# Predictions of a model fitted to DFT for possibly hypothetical materials (not simulated directly)

[ML-DFT-r2SCAN] CoSbSe (space group Pmn21): resistivity times mean free path = 136 ×10⁻¹⁶ Ω m²
[ML-DFT-r2SCAN] Zr2WAl3 (space group P63/mmc): resistivity times mean free path = 20 ×10⁻¹⁶ Ω m²